Surrogate-model predictions for possibly hypothetical materials

formula & space group & functional & result \\
\hline
Ra₃In₂O₅Cl₂ & Pa-3 & ML-r2SCAN+SOC & conduction-band spin-splitting constant α 0.000 eV Å \\
Ti₂CdSb₇Mo₂₁C₁₅ & Cmmm & ML-DFT (r2SCAN) & highest plasma frequency ωp in any direction 3.5 eV \\
SrScMn₄ & F-43m & ML-DFT (r2SCAN) & absorptance averaged over the solar spectrum in the opaque limit 44 % \\
C₁₅H₂₃NTe & C2 & ML-r2SCAN+rVV10 & predicted smallest direct gap 3.1 eV \\